Surrogate-model predictions

At the surrogate HSE06 level, Cd on the Hf site paired with an extra, interstitial Ni atom in m-HfO2 shows a binding energy (positive if they attract) (Cd_Hf(-2) + Ni_i(0) → Cd_Hf–Ni_i(-2)) of 0.64 eV.
According to ML-estimated HSE06, the first-neighbour pair formed by the O-on-N substitution and a single Al atom replacing Si in beta-Si3N4 in P63/m has a pair binding energy for a Fermi level at mid-gap of 1.3 eV.
According to estimated HSE06, a complex of Mn substituting for W and Sn at a site normally held by W at nearest-neighbour separation in 2H-WS2 has a binding energy of the pair in charge state -1 of 0.72 eV.
According to ML-estimated HSE06, the first-neighbour pair formed by a single Na atom replacing Ga and the Hf_Ga substitutional defect in wurtzite GaN has a neutral-state association energy of 3.32 eV.
At the ML-estimated HSE06 level, Mn at an interstitial site next to substitutional P on the S site in bulk 2H-MoS2 shows an energy lowering upon pairing, P_S(-1) + Mn_i(+2) → P_S–Mn_i(+1) of 1.17 eV.
According to ML-predicted HSE06, the Ag_Ca-In_Ca pair in fluorite CaF2 has a binding energy (positive if they attract) (Ag_Ca(0) + In_Ca(+1) → Ag_Ca–In_Ca(+1)) of 0.17 eV.
At the ML-HSE06 level, O substituting for Al and Ge on the Al sublattice on neighbouring sites in α-Al2O3 shows a pair binding energy (Ge_Al(-1) + O_Al(-2) → Ge_Al–O_Al(-3)) of 1.94 eV.
According to ML-predicted HSE06, a complex of bismuth on the silicon site and a germanium vacancy in zinc-blende SiGe in F-43m (an ordered alloy) has a binding energy with pair and constituents neutral of 2.32 eV.
According to ML-HSE06, the Ba_Al-Li_Al pair in wurtzite AlN has an energy released by the reaction Ba_Al(0) + Li_Al(-1) → Ba_Al–Li_Al(-1) of 1.24 eV.
According to ML-HSE06, Nb on In's site next to a vacancy of In in In0.5Ga0.5As, with In and Ga in alternate (001) planes (the real alloy is mostly random) has a binding energy (Fermi level at the valence band's top) of 0.76 eV.
At the ML-HSE06 level, Mg on Sn's site next to a vacancy of Sn in litharge-type SnO shows a binding energy with the Fermi level at the conduction band's bottom of 0.04 eV.
According to ML-HSE06, Br replacing an As atom beside As on the Ga site in zinc-blende GaAs has a binding energy (attraction positive) for As_Ga(0) + Br_As(+2) → As_Ga–Br_As(+2) of 0.93 eV.